Rough figures, taken from calculations and perturbed at random.

Based on approximate PBE0, the binding energy of the complex for N_O⁴⁺ + Zn_Ga¹⁻ → (N_O–Zn_Ga)³⁺ (positive means attraction) for the Zn-N pair (Zn_Ga–N_O) in monoclinic InGaZnO₄ (P2/m, atomically ordered alloy) (remark: N_O–Zn_Ga(+3) may not be converged; N_O(+4) may not be converged) is estimated at 1.85 eV.
Approximate r2SCAN meta-GGA binding energy of the complex for Mg_Zn⁰ + Mg_Zn⁰ → (Mg_Zn–Mg_Zn)⁰ (positive means attraction) for the Mg-Mg pair (Mg_Zn–Mg_Zn) in ZnO: about -0.14 eV.
Next is the H-F pair (Hᵢ–F_O) in orthorhombic HfO₂ (Pca2₁), where approximate HSE06 hybrid DFT puts the binding energy of the complex for F_O¹⁻ + Hᵢ¹⁻ → (F_O–Hᵢ)²⁻ (positive means attraction) at about 0.74 eV.
The approximate r2SCAN meta-GGA number for the binding energy of the complex for Al_Si¹⁻ + N_Si¹⁺ → (Al_Si–N_Si)⁰ (positive means attraction) of the N-Al pair (N_Si–Al_Si) in Si is about 1.5 eV.
For the binding energy of the complex for Ba_Hf⁰ + In_Hf¹⁻ → (Ba_Hf–In_Hf)¹⁻ (positive means attraction) of the In-Ba pair (In_Hf–Ba_Hf) in baddeleyite-type HfO₂ (remark: the host may rearrange around Ba_Hf–In_Hf(-1); the host may rearrange around Ba_Hf(0)), approximate PBE0 yields 1.04 eV.
According to approximate r2SCAN meta-GGA, the binding energy of the complex for B_Ga⁰ + O_N¹⁺ → (B_Ga–O_N)¹⁺ (positive means attraction) for the O-B pair (O_N–B_Ga) in GaN equals about 0.87 eV.
The binding energy of the complex for B_Ga⁰ + Ga_As¹⁺ → (B_Ga–Ga_As)¹⁺ (positive means attraction) that approximate HSE06 hybrid DFT assigns to the Ga-B pair (Ga_As–B_Ga) in GaAs (remark: B_Ga–Ga_As can rearrange into a lower defect) is 0.34 eV.
For a system consisting of the Hf-C pair (Hf_Al–C_O) in α-Al₂O₃ (remark: C_O–Hf_Al(-3) has rearranged away from the named sites; the host may rearrange around C_O–Hf_Al(-3)), the approximate PBE0 binding energy of the complex for C_O²⁻ + Hf_Al¹⁻ → (C_O–Hf_Al)³⁻ (positive means attraction) is 0.77 eV.
According to approximate r2SCAN meta-GGA, the binding energy of the complex for Mg_Hf⁰ + Sr_Hf⁰ → (Mg_Hf–Sr_Hf)⁰ (positive means attraction) for the Sr-Mg pair (Sr_Hf–Mg_Hf) in monoclinic HfZrO₄ (Pc, atomically ordered alloy) (remark: the host may rearrange around Mg_Hf(0)) equals about 1.66 eV.
The table lists the approximate HSE06 hybrid DFT binding energy of the complex for C_N⁰ + V_N³⁺ → (C_N–V_N)³⁺ (positive means attraction) for C on N's site next to a vacancy of N in wurtzite AlN (P63mc) as about 0.71 eV.
Result for the C-Al pair (C_N–Al_Ga) in GaN, approximate HSE06 hybrid DFT level, binding energy of the complex for Al_Ga⁰ + C_N¹⁻ → (Al_Ga–C_N)¹⁻ (positive means attraction): about -0.6 eV.
For the O-Te pair (Oᵢ–Te_Si) in Si, the approximate HSE06 hybrid DFT binding energy of the complex for Fermi level at the conduction band minimum (positive means attraction) is 0.2 eV.
Result for the vacancy-Ga pair (V_O–Ga_Al) in alpha-Al₂O₃, approximate HSE06 hybrid DFT level, binding energy of the complex for Fermi level at the valence band maximum (positive means attraction): 0.22 eV.
